Rough figures, taken from calculations and perturbed at random

crystal, symmetry, system, functional, result
m-HfO2, -, pair made of N at the O position and Nb at the Hf position (N_O–Nb_Hf), approximate HSE06 hybrid DFT, "binding energy (N_O^{+4} + Nb_Hf^{+1} → (N_O–Nb_Hf)^{+5}, > 0 is attractive) -0.13 eV"
α-Al2O3, R-3c, Hf on Al's site next to Zr on Al's site, approximate HSE06 hybrid DFT, "binding energy (neutral pair from neutral constituents, > 0 is attractive) 1.47 eV"
monoclinic Ga2O3, -, pair made of In at the Ga position and Sn at the Ga position (In_Ga–Sn_Ga), approximate HSE06 hybrid DFT, "binding energy (Fermi energy at mid-gap, > 0 is attractive) -0.6 eV"
monoclinic ZrO2, -, pair made of Ti at the Zr position and a missing O atom (Ti_Zr–v_O), approximate HSE06 hybrid DFT, "binding energy (Fermi energy at mid-gap, > 0 is attractive) 0.69 eV"